# Approximate values from a learned model for materials that may not exist (not calculations)

Calculations on the (110) surface of Ba2PdS3 (Immm) (from the bulk band edges) with ML-HSE06 yield an ionisation energy of 4.87 eV.
Calculations on the (10-14) surface of Sr5Nb4O15 (P-3c1) (from the bulk band edges) with ML-HSE06 yield an ionisation energy of 6.66 eV.
With ML-r2SCAN+U, we obtain for Ca2La2NiO12Te2(10-11) (R-3) (from the bulk band edges) an ionisation energy of 5.82 eV.
With ML-HSE06, we obtain for the (001) surface of K4NaTa5O15 (Pmm2) (from the bulk band edges) an ionisation energy of 6.12 eV.
Calculations on CaMn2P2(0001) (P-3m1) (from the bulk band edges) with ML-r2SCAN yield an ionisation energy of 3.80 eV.
Calculations on the (100) surface of MnSc2O4 (C2/m) (from the bulk band edges) with ML-HSE06 yield an ionisation energy of 5.18 eV.
With ML-HSE06, we obtain for the (120) surface of HgZnS2 (Pna21) (from the bulk band edges) an ionisation energy of 6.41 eV.
With ML-r2SCAN+rVV10, we obtain for the (201) surface of MgCdS2 (C2/m) (from the bulk band edges) an ionisation energy of 5.89 eV.
With ML-HSE06, we obtain for Bi12O20Ru(110) (I23) (from the bulk band edges) an ionisation energy of 4.86 eV.
With ML-r2SCAN, we obtain for the (110) surface of CaZrGeO5 (C2/c) (from the bulk band edges) an ionisation energy of 7.53 eV.
With ML-HSE06, we obtain for the (10-1) surface of Ta3NbV4O20 (P21/m) (from the bulk band edges) an ionisation energy of 9.77 eV.
Calculations on B16CrO5Y(11-1) (Cc) (from the bulk band edges) with ML-HSE06 yield an ionisation energy of 5.40 eV.
Calculations on the (20-1) surface of Nd3Si2S8Br (C2/c) (from the bulk band edges) with ML-r2SCAN (remark: 4f levels left out) yield an ionisation energy of 6.72 eV.
With ML-HSE06, we obtain for the (10-14) face of potassium hexafluorovanadate(V) (R-3) (from the bulk band edges) an ionisation energy of 11.15 eV.
Calculations on CsNbO8V2(100) (Pnma) (from the bulk band edges) with ML-r2SCAN yield an ionisation energy of 7.57 eV.
Calculations on gallium niobate(010) (C2/m) (from the bulk band edges) with ML-HSE06 yield an ionisation energy of 8.27 eV.